amorphous Ti36Y35Ca29 oxide; ML-r²SCAN+rVV10 (remark: a learned potential made the glass); mass density (ρ) 4.1 g/cm^3
BiFeO₃(112̄0) [R3c] grown on MgCl₂(0001) [P3̄m1]; ML-r²SCAN+rVV10 (remark: this method failed a lab check); work of separation per unit area 0.2 J/m^2
Au₉BiSr₂ (101̄10) surface in R3̄m; ML-r2SCAN; surface energy 0.7 J/m^2
LaHoO2Cl2 in P4/nmm; ML-r²SCAN+rVV10; G-modulus 42 GPa
GaGe₇Nb₈P₈ (001) surface in Pmm2; ML-r2SCAN; E_ads of OH (r2SCAN) -0.1 eV
Al₃Sm₂Tc in P6₃/mmc; ML-PBEsol + spin-orbit coupling; electron-phonon resistivity at 300 K 76 μΩ cm
MoSSe in P6₃mc, Re_Mo defect, growth conditions most conducive to defect formation; ML-r²SCAN+rVV10 with HSE06 band edges (remark: further charges may be stable); formation energy ΔE_f with the Fermi level at the center of the bandgap 0.7 eV
CdCs₂H₁₆Rb₆Zn₃ in Pnma; ML-r2SCAN; effective mass of holes 3 m0
film of GeTe(100) [Fm3̄m] on ZnWO₄(010) [P2/c]; ML-r²SCAN+rVV10 with HSE06 band edges; valence-band offset (GeTe minus ZnWO₄) 3.6 eV
Pnma PtGe(011) on I4/mcm FeSn2(110); ML-r²SCAN+rVV10 (remark: this method failed a lab check); work of separation per unit area 1.9 J/m^2
Zn0.1875Mg0.8125Te/InP on GaAs(001); ML-HSE06 + spin-orbit coupling (remark: this method failed a lab check); valence-band offset (Zn₀.₁₈₇₅Mg₀.₈₁₂₅Te minus InP) 0.2 eV
InₓGa₁₋ₓSb (x = 0.1875)/AlAs₁₋ₓSbₓ (x = 0.75) heterostructure, coherently strained to (001)-oriented In₀.₈₇₅Al₀.₁₂₅As; ML-HSE06 + spin-orbit coupling (remark: this method failed a lab check); conduction-band offset (AlAs₀.₂₅Sb₀.₇₅ minus In₀.₁₈₇₅Ga₀.₈₁₂₅Sb) 0.3 eV
GeO₈Sn₃ in Immm, Sb_Sn defect, growth conditions most conducive to defect formation; ML-r²SCAN with HSE06 band edges (remark: further charges may be stable); formation energy ΔE_f with the Fermi level at the center of the bandgap -1.5 eV
YLuO3/SrZrO3 on Ca0.5Pb0.5HfO3(001); an ML model of a dielectric-dependent hybrid + spin-orbit coupling (remark: this method failed a lab check); conduction-band offset (SrZrO₃ minus YLuO₃) -1.4 eV
Fm-3m Pd(100) on P-62m SrAs(10-10); ML-r²SCAN+rVV10 with HSE06 band edges (remark: this method failed a lab check); n-SBH 0.1 eV
In₀.₃₁₂₅Ga₀.₆₈₇₅As₀.₂₅Sb₀.₇₅/InₓGa₁₋ₓSb (x = 0.6875) heterostructure, coherently strained to (001)-oriented In₀.₃₇₅Ga₀.₆₂₅Sb; ML-HSE06 + spin-orbit coupling (remark: this method failed a lab check); valence-band offset (In₀.₃₁₂₅Ga₀.₆₈₇₅As₀.₂₅Sb₀.₇₅ minus In₀.₆₈₇₅Ga₀.₃₁₂₅Sb) -0.1 eV
Ca6Ga5Cu4Ni2 in P21; ML-r2SCAN; ω_p 2.8 eV
C₃Ce₆La₂MgN₉Sr₃ in P4mm; ML-r2SCAN; estimated bandgap 0.0 eV
ZnCuB2 in Amm2; ML-r2SCAN; K_0 163 GPa
BPrRh₄ in P6/mmm; ML-PBEsol; electron-phonon resistivity at 300 K 33 μΩ cm
Mn₈Nb₄Pd₇Rh in P4/nmm; ML-r2SCAN; electron-phonon resistivity at 300 K 41 μΩ cm
amorphous H₃₈N₂₁Si₄₁ (density 1.896 g/cm³); ML-r2SCAN (remark: a learned potential made the glass); dielectric constant κ (static) 6.9
CrFe/a-HfSiO₄ stack; ML-r2SCAN (remark: a learned potential made the glass; this method failed a lab check); effective metal work function 4.3 eV
film of a-Al₀.₈La₀.₂O₁.₅ on GaAs; ML-r²SCAN with hybrid band edges (remark: a learned potential made the glass; this method failed a lab check); electron barrier height 2.3 eV